Estimates, from a fitted model

# ML-estimated fundamental band gap [eV]; ML-estimated formation enthalpy [eV/atom]; ML-estimated room-temperature thermal conductivity [W/(cm K)]; ML-estimated Debye temperature Θ_D [K]
Ga$_{1.96}$Cu$_{0.04}$O$_3$ is 4.67 -2.24 0.12 561
Yb(TaO$_2$)$_2$ is 0.55 -2.89 0.047 386
Ge2Sb2Se2O3 is 1.53 -0.96 0.015 239
LiIn$_{0.2}$Bi$_{0.8}$Te$_2$ is 0.32 -0.56 0.0058 168
PRuSe3 is 1.14 -0.34 0.056 215
Zn0.97Cd0.03Se is 2.61 -0.85 0.09 272
MgTiW$_3$O$_{12}$ is 3.28 -2.50 0.022 388
Sr$_{0.3}$Eu$_{1.7}$ZnN$_2$ is 1.18 -0.99 0.027 325
Sr$_3$Se$_4$ is 1.89 -1.93 0.012 226
Al$_{0.1}$In$_{0.9}$CuSe$_2$ is 1.11 -0.55 0.032 226
Pb$_{0.96}$Sr$_{0.04}$S is 0.51 -0.56 0.017 194
AgNbS2O7 is 3.01 -1.63 0.014 326
CuHg2In7Te19 is 0.64 -0.26 0.0070 157
Te$_2$Ga$_2$H$_{12}$C$_5$F$_{10}$ is 4.17 -1.13 0.013 198
SrScAu$_{0.2}$Cu$_{0.8}$Se$_3$ is 1.63 -1.62 0.011 240
NdTiAgO$_4$ is 3.07 -2.83 0.014 386
Nd1.99Eu0.01O2S is 4.38 -3.61 0.064 376
NaNb$_{1.2}$Ta$_{0.8}$SeO$_{10}$ is 3.40 -2.04 0.017 337
HfTe$_4$Ge$_{0.9}$Si$_{0.1}$ is 0.56 -0.57 0.009 175
Ba$_2$Cu$_2$Zn$_2$S$_5$ is 2.33 -1.33 0.009 292
Ga$_{0.1}$Al$_{0.9}$P is 2.48 -0.77 0.25 512
Cu$_{0.4}$Zn$_{0.6}$I$_2$ is 3.46 -0.60 0.009 132
RbTb$_{0.02}$Gd$_{0.98}$S$_2$ is 3.78 -2.12 0.021 255
C$_6$ClNF$_4$O$_2$ is 2.96 -0.69 0.017 211
Nd$_3$Sc$_3$In$_4$O$_{15}$ is 3.98 -3.06 0.038 453
Rb$_3$NbS$_{3.4}$Se$_{0.6}$ is 2.86 -1.40 0.0072 167
Sm$_2$Ge$_2$Se$_7$ is 1.54 -1.16 0.009 211
Pt$_2$GdAlSe$_5$ is 1.16 -1.01 0.016 207
La$_{0.81}$Y$_{0.19}$H$_3$ is 2.07 -0.61 0.033 414
Na$_2$In$_2$SnSe$_6$ is 2.20 -0.78 0.010 158
Sr$_{0.02}$Ba$_{0.98}$TiO$_3$ is 3.24 -3.45 0.041 415
Zn4Cr6Se13 (space group P21/m) is 1.24 -0.77 0.028 272